A fitted model's guesses for materials that may not exist.

[ML-r2SCAN meta-GGA] melt-quenched amorphous SiBaCaON (27.3 at.% Si, 6.2 at.% Ba, 5 at.% Ca, 52.9 at.% O and 8.6 at.% N) (remark: a learned potential made the glass): ε(0) = 7.9